Output of a DFT surrogate for known or invented materials:

crystal & method & remark & result \\
\hline
amorphous SiBN (atomic ratio Si:B:N = 21:14:65, 2.917 g/cc) & ML-r2SCAN+rVV10 & a learned potential made the glass & energy of formation -1.01 eV atom⁻¹ \\
amorphous Si92Ni8 oxide & ML-r2SCAN+rVV10 & a learned potential made the glass & Young's modulus E 68 GPa \\